Machine-learning estimates, not calculations

{"compound": "4H-SiC", "system": "Cl_C-N_C pair", "method": "surrogate HSE06", "remark": "shallow levels aren't counted", "energy of the +4/+3 transition below the conduction band bottom [eV]": 1.91}
{"compound": "wurtzite ZnO", "system": "V_O defect immediately neighbouring one Mo atom in place of a host Zn atom", "method": "ML-HSE06", "remark": "shallow levels aren't counted", "distance of the +5/+4 level below the conduction band [eV]": 2.25}
{"compound": "α-quartz SiO2", "system": "iron replacing a silicon atom next to a copper interstitial", "method": "ML-estimated HSE06", "remark": "shallow levels aren't counted", "transition level below conduction band (+1/0) [eV]": 5.12}
{"compound": "polar orthorhombic HfO2", "system": "single N atom replacing O and the Nb-on-Hf substitution on neighbouring sites", "method": "ML-estimated HSE06", "remark": "shallow levels aren't counted", "0/-1 thermodynamic level below the CBM [eV]": 1.77}
{"compound": "hexagonal La2O3", "system": "Cl on the O sublattice and a single C atom replacing La side by side", "method": "estimated HSE06", "remark": "shallow levels aren't counted", "transition level below conduction band (-4/-5) [eV]": 0.18}
{"compound": "zinc-blende SiGe", "space_group": "F-43m", "system": "interstitial oxygen beside silver substituting for silicon, an ordered alloy", "method": "ML-predicted HSE06", "remark": "shallow levels aren't counted", "charge transition level (0/-1) below the conduction band minimum [eV]": 0.69}
{"compound": "α-Al2O3", "system": "interstitial Cu atom in the first coordination shell of the Cl-on-O substitution", "method": "estimated HSE06", "remark": "shallow levels aren't counted", "ε(0/-2) measured down from the conduction band edge [eV]": 0.11}
{"compound": "diamond cubic Si", "space_group": "Fd-3m", "system": "Pd on Si's site next to interstitial Si", "method": "estimated HSE06", "remark": "shallow levels aren't counted", "charge transition level (+2/+1) below the conduction band minimum [eV]": 0.99}
{"compound": "monoclinic ZrO2", "space_group": "P21/c", "system": "Ba on Zr's site next to In on Zr's site", "method": "estimated HSE06", "remark": "shallow levels aren't counted", "CBM-referenced depth of ε(0/-1) [eV]": 4.38}
{"compound": "wurtzite AlN", "system": "nearest-neighbour configuration of one Hf atom in place of a host Al atom and Sn on the Al sublattice", "method": "ML-estimated HSE06", "remark": "shallow levels aren't counted", "+2/0 level below the conduction band minimum [eV]": 1.93}
{"compound": "hafnon (HfSiO4)", "system": "complex of N in place of one O atom and Ti substituting for Hf", "method": "ML-estimated HSE06", "remark": "shallow levels aren't counted", "ε(+3/+2) measured down from the conduction band edge [eV]": 6.1}
{"compound": "bulk 2H-WS2", "system": "C on S's site next to Ge on W's site", "method": "ML-estimated HSE06", "remark": "shallow levels aren't counted", "CBM-referenced depth of ε(-1/-2) [eV]": 0.68}